Formula	Space group	Functional	Maximum magnetic moment on an individual atom [μB]
monoclinic nickel titanium oxide NiTi2O5	P21/m, no. 11	ML-r2SCAN+U+rVV10	1.66
CoTa6N4	Cmcm	ML-r2SCAN	1.03